Zn2MnF6 (space group I4/m)
functional: ML-r2SCAN+U
hole mass: 10.5 m_e

NiPt5Sb(104) surface (space group P4/mmm, tetragonal)
functional: ML-DFT (r2SCAN)
surface energy: 1.39 J/m2

cubic Lu2O3(100) with a tetragonal RbAgO(100) overlayer
functional: ML-r2SCAN+rVV10
remark: this method failed a lab check
work of separation: 1.44 J/m²

HfSe2 (space group P-3m1, trigonal), Co-for-Hf substitution (Co_{Hf}), growth conditions giving the lowest defect formation energy
functional: ML-r2SCAN+rVV10 with HSE06 band edges
remark: further charges may be stable
formation energy with Fermi level in mid gap: 1.03 eV

B in Ru at 450 K
functional: ML-DFT (r2SCAN)
free energy of segregation to grain boundaries: -1.70 eV

BaCuSiTe3 (space group Pc, monoclinic)
functional: ML-r2SCAN and r2SCAN+rVV10
electronic permittivity: 7.70

RbLiGa2Cl8 (space group R-3)
functional: ML-r2SCAN+rVV10
predicted band gap: 5.26 eV

monolayer h-BN contacted by Sb(0001)
functional: ML-r2SCAN+rVV10
unrelaxed work of separation: 0.23 J/m²

amorphous As3Ge12S67Se18
functional: ML-hybrid DFT (HSE06)
remark: a learned potential made the glass
predicted gap without tail states: 2.92 eV

AgRh2Bi6 (space group Pnnm, orthorhombic)
functional: ML-DFT (r2SCAN)
bulk modulus: 73 GPa

Sc4Zr3O12 (space group P-1, triclinic)
functional: ML-DFT (r2SCAN)
mean lattice thermal conductivity with one isotope of each element at 300 K by the Boltzmann equation in r2SCAN: 3.5 W/(m K)

NaSrAmCu2F10 (space group P1, triclinic)
functional: ML-DFT (r2SCAN)
predicted band gap: 0.54 eV

Si0.21875Ge0.65625Sn0.125/Ge0.875Si0.125 heterojunction grown on GaAs(001)
functional: ML-HSE06 with spin–orbit coupling
remark: this method failed a lab check
electron barrier from the first layer into the second: 0.01 eV

La2TiSnC (space group P4/mmm)
functional: ML-DFT (r2SCAN)
bulk modulus: 81 GPa

ordered Zr2Si2AsSe0.5S0.5 (space group P4/nmm, tetragonal)
functional: ML-DFT (r2SCAN)
shear modulus: 81 GPa

Mn4Ge3Si4 (space group I4/mmm, tetragonal)
functional: ML-DFT (r2SCAN)
predicted band gap: 0.00 eV

amorphous B26Co44Y30
functional: ML-DFT (r2SCAN)
remark: a learned potential made the glass
formation energy: -0.12 eV/atom

monolayer BiOI contacted by NiSi2(111)
functional: ML-r2SCAN+rVV10 with HSE06 band edges
remark: this method failed a lab check
electron barrier: -0.25 eV

Mg2FeAl3O8 (space group P-1), (100) surface, from the bulk band edges
functional: ML-r2SCAN+U
ionization energy: 6.73 eV

LiIrPbH6 (space group F-43m)
functional: ML-DFT (r2SCAN)
bulk modulus: 43.4 GPa

B4AuAs (space group P4/mmm, tetragonal)
functional: ML-DFT (r2SCAN)
energy of formation: 0.22 eV/atom

amorphous As7S32Se61
functional: ML-r2SCAN+rVV10
remark: a learned potential made the glass
Young's modulus: 10.8 GPa

TaV2 on 4H-SiC(000-1)
functional: ML-DFT (r2SCAN)
interface energy: 0.79 J/m²

C14Br8S2 (space group P2_1/c, monoclinic)
functional: ML-hybrid DFT (HSE06)
predicted band gap: 3.03 eV